# Output of a DFT surrogate (not first-principles results)

ML-r²SCAN+rVV10 with HSE06 band edges run on tetragonal CdZnTe2(112) [zincblende (110)] grown on trigonal Li2ZrF6(10-10) finished: valence offset (film less substrate) = 5.4 eV
ML-r²SCAN+rVV10 with HSE06 band edges run on hexagonal ZnO(10-10) grown on monoclinic GdTaO4(11-1) (remark: 4f levels left out) finished: valence offset (film less substrate) = 0.8 eV
ML-r²SCAN+rVV10 with HSE06 band edges run on orthorhombic La2TiO5(001) grown on rhombohedral CuInO2(01-12) finished: valence offset (film less substrate) = -1.7 eV
ML-r²SCAN+rVV10 with HSE06 band edges run on P4/nmm SnO(001) on Cmm2 V2MoO8(010) finished: valence offset (film less substrate) = 1.6 eV
ML-r²SCAN+rVV10 with HSE06 band edges run on Fm-3m RbF(100) on Fm-3m ZrO2(111) finished: valence offset (film less substrate) = -1.2 eV
ML-r²SCAN+rVV10 with HSE06 band edges run on Pnna BiTaO4(010) on R-3m Ba3As2O8(0001) finished: valence offset (film less substrate) = 0.6 eV
ML-r²SCAN+rVV10 with HSE06 band edges run on Pnma SrH2(100) on Fm-3m MgO(100) finished: valence offset (film less substrate) = 0.8 eV
ML-r²SCAN+rVV10 with HSE06 band edges run on monoclinic GdTaO4(001) grown on monoclinic BiVO4(110) (remark: 4f levels left out) finished: valence offset (film less substrate) = -1.0 eV
ML-r²SCAN+rVV10 with HSE06 band edges run on Pnma GeS(001) on I4/mmm Ca4Sb2O(001) finished: valence offset (film less substrate) = -0.8 eV
ML-r²SCAN+rVV10 with HSE06 band edges run on orthorhombic OsSb2(010) grown on monoclinic In2Si2O7(110) finished: valence offset (film less substrate) = 3.0 eV
ML-r²SCAN+rVV10 with HSE06 band edges run on tetragonal ZnSiAs2(101) grown on tetragonal Bi2O2Se(103) finished: valence offset (film less substrate) = 0.8 eV
ML-r²SCAN+rVV10 with HSE06 band edges run on trigonal SrMg2Sb2(10-11) grown on orthorhombic Si2CN4(100) finished: valence offset (film less substrate) = 2.5 eV